At the ML-r2SCAN+rVV10 level, the (10-10) surface of hexagonal ordered Ba0.5Sr0.5Te in P-62m, no. 189 (from the bulk band edges) shows an E_vac − E_VBM of 4.30 eV.

According to ML-r2SCAN, Zn2Ga3Al6 in R-3m has a plasma frequency of 9.82 eV.

At the ML-r2SCAN with HSE06 band edges level, a film of NbPt2 on GaAs(110) (remark: this method failed a lab check) shows an n-type SBH of 0.60 eV.

At the ML-HSE06 on a learned potential's paths level, Mg migration by the vacancy mechanism in MgS in F-43m (charge: 2, path: the easiest) shows a diffusion barrier of 0.83 eV.

At the ML-r2SCAN+rVV10 with HSE06 band edges level, a W5Si3(110) (I4/mcm)/TeO3(11-20) (R-3c) stack (remark: this method failed a lab check) shows an n-type SBH of -0.34 eV.

According to ML-PBEsol, Mg2Co2Si2Ge5P4 in Pmm2 has a predicted electronic band gap of 0.00 eV.

At the ML-r2SCAN with HSE06's shift level, melt-quenched amorphous Ga25Si18Se57 (at.%) (remark: a learned potential made the glass; this method failed a lab check) shows a predicted E_Tauc of 1.90 eV.

At the ML-r2SCAN level, an amorphous SiO2/HfO2 stack with an oxide layer whose cations are 50% actinium and 50% tantalum (remark: a learned potential made the glass; this method failed a lab check; the HfO2 is largely crystalline) shows a ΔVT of -0.376 V.

According to ML-r2SCAN+rVV10, orthorhombic YScO3 in Cmcm, no. 63 has a formation enthalpy of -3.87 eV per atom.

According to ML-r2SCAN, the (012) surface of orthorhombic AgGa in Pnma, no. 62 has a work function of 4.27 eV.

According to ML-r2SCAN+rVV10 with HSE06 band edges, a NaBr(110) (Fm-3m)/Ga4Ge3(110) (I-43d) stack, lattice match 2 has a band offset VBM(NaBr) − VBM(Ga4Ge3) of -3.37 eV.

According to ML-r2SCAN+rVV10, Ba and O on each other's sites in BaMg2O3 in Immm (charge: 0) has a site-exchange energy for two neighboring atoms of 11.04 eV.